Calculated results with some random noise added

{"compound": "o-hafnia", "space_group": "Pca2_1, #29", "system": "lanthanum atom occupying a hafnium lattice site complexed with a fluorine atom occupying an oxygen lattice site", "method": "approximate HSE06", "remark": "the host may rearrange around F_O–La_Hf(+2); the host may rearrange around La_Hf(+1)", "binding energy (positive if they attract) (F_O(+1) + La_Hf(+1) → F_O–La_Hf(+2)) [eV]": 0.21}